Estimated by a model fitted to DFT

Task: estimate the ML-predicted HSE06 result for the calcium-indium pair (Ca_Sn–In_Sn) in rutile SnO2 [P4_2/mnm, no. 136].
Answer: association energy ((Ca_Sn-In_Sn)[2-] from Ca_Sn[-] + In_Sn[-], energy released on pairing) -0.05 eV

Q: What does surrogate HSE06 give for the beryllium-fluorine pair (Be_Zn–F_O) in zincite (ZnO)?
A: The association energy (neutral defects, energy released on pairing) is 0.21 eV.

Q: What does ML-HSE06 give for Zn on Al's site next to interstitial O in wurtzite AlN [P63mc]?
A: The association energy ((Zn_Al-O_i)[3-] from Zn_Al[-] + O_i[2-], energy released on pairing) is -0.91 eV.

Task: estimate the ML-predicted HSE06 result for K on Ga's site next to Si on Sb's site in zinc-blende GaSb [F-43m].
Answer: association energy ((K_Ga-Si_Sb)[2-] from K_Ga[-] + Si_Sb[-], energy released on pairing) 0.16 eV